{"formula": "Sn2O3", "sg": "R-3", "case": "interstitial H", "xc": "ML-r2SCAN+rVV10, against HSE06's band edges", "energy separation between the deepest defect level and the nearest band edge [eV]": 1.37}
{"formula": "SbAsS3", "sg": "No. 62", "case": "vanadium-for-arsenic substitution", "xc": "ML-r2SCAN+rVV10, against HSE06's band edges", "energy separation between the deepest defect level and the nearest band edge [eV]": 0.73}
{"formula": "Cd2SnSiP4", "sg": "No. 82", "case": "aluminum-for-silicon substitution (Al_Si)", "xc": "ML-r2SCAN, against HSE06's band edges", "energy separation between the deepest defect level and the nearest band edge [eV]": 0.195}
{"formula": "Ti2SnO6", "sg": "P-31m", "case": "Au on Ti's site", "xc": "ML-r2SCAN, against HSE06's band edges", "energy separation between the deepest defect level and the nearest band edge [eV]": 1.68}
{"formula": "orthorhombic CaSiN2", "case": "aluminum-for-silicon substitution (Al_Si)", "xc": "ML-r2SCAN, against HSE06's band edges", "energy separation between the deepest defect level and the nearest band edge [eV]": 0.74}
{"formula": "KSr4As2I3", "sg": "Immm", "case": "Cs on I's site", "xc": "ML-r2SCAN, against HSE06's band edges", "energy separation between the deepest defect level and the nearest band edge [eV]": 0.84}
{"formula": "Cu2HgGeS4", "sg": "No. 31", "case": "nickel at an interstitial site (Ni_i)", "xc": "ML-r2SCAN, against HSE06's band edges", "energy separation between the deepest defect level and the nearest band edge [eV]": 0.369}
{"formula": "BiTaO4", "sg": "No. 2", "case": "iron at an interstitial site (Fe_i)", "xc": "ML-r2SCAN, against HSE06's band edges", "energy separation between the deepest defect level and the nearest band edge [eV]": 1.79}